Crystal & Functional & Remark & Hole barrier from the first layer into the second [eV] \\
\hline
Si0.96875Ge0.03125/Si on Si(110) & ML-HSE06+SOC & this method failed a lab check & 0.03 \\